Estimates for ideal, clean interfaces

With estimated r²SCAN+rVV10, we obtain for a tetragonal FePd(101)/AuCu3-type TmIn$_{3}$(100) stack a W$_{sep}$ of 2.7 J/m².

Calculations on a zinc-blende ZnTe(100)/stannite Cu$_{2}$CdSnTe$_{4}$(001) stack with estimated r²SCAN+rVV10 yield a W$_{sep}$ of 0.75 J/m².